A B self-interstitial in InBO3 (space group R-3c) (in the growth limit that most favours this defect) was studied in ML-r2SCAN with HSE06 band edges (remark: further charges may be stable), where its formation energy for EF in the middle of the band gap equals 2.48 eV.